Compound  Symmetry  Theory  Shear modulus [GPa]
FeS3(PO4)6  P1  ML-r2SCAN+U  24